Calculated results with some random noise added

crystal  symmetry  system  theory  remark  result
4H-SiC  -  complex of a vanadium dopant on a Si site and a Cl dopant on a C site  approximate HSE  -  E_bind (positive if bound) for Cl_C^{+} + vanadium_Si^{-} → (Cl_C-vanadium_Si)^{0} 2.03 eV
wurtzite ZnO  P63mc  S on O's site next to interstitial Zn  approximate HSE06  -  pair binding energy for a Fermi level at the conduction band's bottom 0.15 eV
zinc-blende GaAs  -  Ga_As substitutional defect next to the Zn-on-Ga substitution  approximate HSE06  -  binding energy with pair and constituents neutral 0.83 eV
monoclinic ZrO2  -  Al on Zr's site next to C on O's site  approximate HSE06  -  +2/+1 charge-state transition energy above the VBM 3.23 eV
c-Si  -  interstitial C beside Te replacing a Si atom  approximate HSE06  the host may rearrange around Te_Si–C_i(+1); the host may rearrange around Te_Si–C_i(0)  transition level above valence band (+1/0) 0.56 eV
CaF2  Fm-3m  O_F-F_i complex  approximate HSE06  O_F–F_i(+2) has rearranged away from the named sites; O_F–F_i(+1) has rearranged away from the named sites  +2/+1 thermodynamic level (from VBM) 0.58 eV
polar orthorhombic HfO2  Pca21  Sc on Hf's site next to Sc on Hf's site  approximate HSE06  -  transition level above valence band (0/-2) 1.27 eV
HfSiO4  I41/amd  Al_Si-Ti_Hf pair  approximate HSE06  -  thermodynamic charge transition level (-2/-3) from the valence band 6.56 eV